Estimated by a model fitted to DFT

formula  functional  remark  ideal work of separation (W_sep) [J m-2]
Co(0001) [P6₃/mmc] on Zr(0001) [P6₃/mmc]  surrogate r²SCAN+rVV10  -  4.44
YNi₂(111) [Fd-3m] on CaSe(100) [Fm-3m]  surrogate r²SCAN+rVV10  this method failed a lab check: work of separation  1.25